Estimates for ideal, clean interfaces

Crystal & Method & Remark & Interfacial work of separation [J/m^2] \\
\hline
tetragonal Mo$_2$B(101) on a tetragonal Cu$_2$WS$_4$(001) substrate & ML-estimated r2SCAN+rVV10 & this method failed a lab check: work of separation & 1.84 \\
monoclinic MoO$_2$(100) on a cubic ZrRh$_3$(110) substrate & ML-estimated r2SCAN+rVV10 & - & 2.25 \\
C15 ScNi$_2$(110) on a hcp Er(0001) substrate & ML-estimated r2SCAN+rVV10 & - & 3.55 \\
orthorhombic CaAg(111) on an orthorhombic As$_2$SO$_6$(001) substrate & ML-estimated r2SCAN+rVV10 & this method failed a lab check: work of separation & 1.04 \\
hexagonal Mg(0001) on a cubic Ba$_3$SnO(100) substrate & ML-estimated r2SCAN+rVV10 & - & 0.99 \\
interface between RuAl(110) and α-cristobalite-structured SiO$_2$(111) & ML-estimated r2SCAN+rVV10 & this method failed a lab check: a work of adhesion's change between two substrates & 0.98 \\
rock-salt NdTe(100) on an orthorhombic NiSi(001) substrate & ML-estimated r2SCAN+rVV10 & - & 1.68 \\
interface between Au(001) and YPO$_4$(100) & ML-estimated r2SCAN+rVV10 & this method failed a lab check: a work of adhesion's change between two substrates & 0.67 \\
bcc Cr(100) on an orthorhombic RbO(001) substrate & ML-estimated r2SCAN+rVV10 & this method failed a lab check: work of separation & 0.34 \\
Fm-3m Ni(111) on Fm-3m BaSe(100) & ML-estimated r2SCAN+rVV10 & this method failed a lab check: work of separation & 1.05 \\
I4/mmm HfH2(101) on Pnma Sb2S3(100) & ML-estimated r2SCAN+rVV10 & this method failed a lab check: work of separation & 0.81 \\
paraelectric BaAl$_2$O$_4$(0001) on a rhombohedral Ca$_2$AsI(0001) substrate & ML-estimated r2SCAN+rVV10 & - & 0.24 \\
P63/mmc Lu(0001) on Pnnm NiSb2(010) & ML-estimated r2SCAN+rVV10 & - & 2.76 \\
interface between Sc(0001) and CaWO$_4$(001) & ML-estimated r2SCAN+rVV10 & this method failed a lab check: a work of adhesion's change between two substrates & 2.02 \\
cubic DyH$_2$(111) on a hexagonal K$_3$Sb(10-10) substrate & ML-estimated r2SCAN+rVV10 & this method failed a lab check: work of separation & 0.45 \\
interface between CuZn(110) and Y-terminated YB$_2$(0001) & ML-estimated r2SCAN+rVV10 & this method has passed no lab check, and failed one on pairs that react & 2.61 \\
R-3m Bi4Se3(0001) on Pm-3m LaZn(110) & ML-estimated r2SCAN+rVV10 & - & 1.95 \\
orthorhombic Y$_3$GaO$_6$(110) on an orthorhombic Au$_2$O$_3$(010) substrate & ML-estimated r2SCAN+rVV10 & - & 1.96 \\
cubic TaC(100) on a cubic SrPd$_2$(100) substrate & ML-estimated r2SCAN+rVV10 & - & 2 \\
fcc Pb(100) on a cubic Ge(100) substrate & ML-estimated r2SCAN+rVV10 & this method failed a lab check: work of separation & 1.02 \\
hexagonal NbN(10-11) on an orthorhombic SrZnO$_2$(001) substrate & ML-estimated r2SCAN+rVV10 & this method failed a lab check: work of separation & 2.58 \\
hexagonal SrPd$_5$(11-21) on a ferroelectric orthorhombic ZrO$_2$(110) substrate & ML-estimated r2SCAN+rVV10 & this method failed a lab check: work of separation & 1.58 \\
interface between Ag(111) and rutile-structured SiO$_2$(100) & ML-estimated r2SCAN+rVV10 & this method failed a lab check: a work of adhesion's change between two substrates & 0.45 \\
tetragonal Mo$_5$Si$_3$(110) on a body-centered tetragonal In(110) substrate & ML-estimated r2SCAN+rVV10 & - & 2.39 \\
interface between Al(001) and MgF$_2$(110) & ML-estimated r2SCAN+rVV10 & this method failed a lab check: a work of adhesion's change between two substrates & 0.41 \\
cubic TaC(100) on a cubic RbCl(100) substrate & ML-estimated r2SCAN+rVV10 & this method failed a lab check: work of separation & 0.42 \\
Pm-3m FeNi3(100) on Pnma Ca2GeO4(100) & ML-estimated r2SCAN+rVV10 & this method failed a lab check: work of separation & 0.85 \\
CaCu5-type YCo$_5$(10-10) on a rhombohedral InF$_3$(10-14) substrate & ML-estimated r2SCAN+rVV10 & this method failed a lab check: work of separation & 3.11 \\
P-3m1 Hf2N2S(0001) on R-3m NaScO2(0001) & ML-estimated r2SCAN+rVV10 & - & 0.5 \\
marcasite-type NiSb$_2$(101) on a fcc Au(100) substrate & ML-estimated r2SCAN+rVV10 & - & 1.77 \\
Pm-3n Nb3Ge(110) on I4/mmm NbGa3(112) & ML-estimated r2SCAN+rVV10 & - & 3.64 \\
hexagonal Hf$_5$Ge$_3$(10-10) on a FeB-type ZrGe(110) substrate & ML-estimated r2SCAN+rVV10 & - & 3.84 \\